Neural-network predictions for possibly hypothetical materials (not first-principles results).

- BeKAs [P63/mmc, #194]: ML-HSE06 estimated band gap 1.87 eV
- LaSr2NO2 [P2221, #17]: ML-HSE06 estimated band gap 2.20 eV
- Ga4CdAs4S [I-4, #82]: ML-G0W0 with spin-orbit coupling estimated band gap 1.26 eV
- CrBe19O20 [P-4m2, #115]: ML-HSE06 estimated band gap 3.23 eV
- BeCa17Ba9O27 [R3m, #160]: ML-G0W0 with spin-orbit coupling estimated band gap 4.87 eV
- zinc pyrovanadate [C2/m, #12]: ML-GW (G0W0 from r2SCAN) estimated band gap 3.77 eV
- Sn2Pt2TaLa [Pmn21, #31]: ML-HSE06 estimated band gap 0.89 eV
- ZrAg3Y3Se8 [R-3m, #166]: ML-HSE06 estimated band gap 1.85 eV
- Sr3Ta2Si2N8 [Pca21]: ML-HSE06 estimated band gap 3.91 eV
- SrBrCl [F-43m, #216]: ML-HSE06 estimated band gap 6.06 eV
- Pt2ZrMgSb2 [I-42d, #122]: ML-HSE06 estimated band gap 0.55 eV
- C16H11BrN2O3 [P-1, #2]: ML-HSE06 estimated band gap 3.00 eV